Estimated by a model fitted to DFT

polar orthorhombic HfO2, Ni on the Hf site next to a C_i interstitial | surrogate HSE06 | binding energy of the +4 complex: 1.17 eV
wurtzite GaN, N-site F with an adjacent N vacancy in the +1 charge state | ML-predicted r2SCAN | migration energy: 3.81 eV
β-Ga2O3, 1NN complex of Zr occupying one Ga site with the Si-on-O substitution | ML-HSE06 | pair binding energy at total charge -1: 0.76 eV
wurtzite AlN, nearest-neighbour configuration of an interstitial Li atom and one Fe atom in place of a host Al atom | ML-estimated HSE06 | energy lowering upon pairing, Fe_Al(-1) + Li_i(+1) + e⁻ → Fe_Al–Li_i(-1): 1.16 eV
zinc-blende GaAs, Re substituting for Ga directly beside a single Nb atom replacing Ga | estimated HSE06 (remark: shallow levels aren't counted) | ε(0/-1) referenced to the valence band edge: 1.26 eV
diamond cubic Si [Fd-3m], Be_Si substitution beside Ag substituting for Si | ML-HSE06 | fixed-charge binding energy for Ag_Si(+1) + Be_Si(-2) → Ag_Si–Be_Si(-1): 1.53 eV
monoclinic ZrO2, complex of a Ba_Zr substitution and gallium substituting for zirconium | ML-predicted HSE06 (remark: shallow levels aren't counted) | transition level above valence band (-1/-3): 2.21 eV
h-BN [P63/mmc], As on N's site next to B on N's site | surrogate HSE06 | pair binding energy (As_N(0) + B_N(-2) → As_N–B_N(-2)): 0.73 eV
4H-SiC [P63mc], nearest-neighbor pair of Zn substituting for C and O replacing a C atom | surrogate HSE06 (remark: shallow levels aren't counted) | (+1/0) level measured from the valence band maximum: 0.95 eV
quartz-type GeO2, interstitial C and Cl substituting for O on neighbouring sites | surrogate HSE06 | association energy for Cl_O(+1) + C_i(0) → Cl_O–C_i(+1): 0.44 eV
C [Fd-3m], Ru hopping via vacancies, diamond-cubic, on C's site, paired with a vacancy of C, charge 0 | ML-estimated r2SCAN | migration enthalpy: 7.95 eV
θ-Al2O3, Sn_Al-Ni_i complex | surrogate HSE06 | binding energy (positive if they attract) (Fermi level at the valence band's top): -1.49 eV
bixbyite In2O3 [Ia-3], complex of Si replacing an In atom and a Co interstitial | ML-predicted HSE06 (remark: shallow levels aren't counted) | (+3/+2) level measured from the valence band maximum: 1.76 eV
β-Si3N4, C atom occupying a N site next to Y on the Si site | ML-predicted HSE06 (remark: shallow levels aren't counted) | transition level above valence band (+2/+1): 0.47 eV
wurtzite ZnO, nearest-neighbour pair of B substituting for Zn and Sb at a site normally held by Zn | ML-HSE06 | binding energy (positive if they attract) (between neutral defects): 0.04 eV
Hf0.5Zr0.5O2 in hafnia's polar orthorhombic form, with Hf and Zr in alternate (001) planes, 1NN complex of the Sc_Hf substitutional defect with I occupying one O site | estimated HSE06 | binding energy (positive if they attract) (Fermi level at the conduction band's bottom): 0.34 eV
rock-salt MgO, F_O substitutional defect and Sb on the Mg sublattice side by side | estimated HSE06 | binding energy for F_O(+1) + Sb_Mg(-1) + 2 e⁻ → F_O–Sb_Mg(-2): 1.6 eV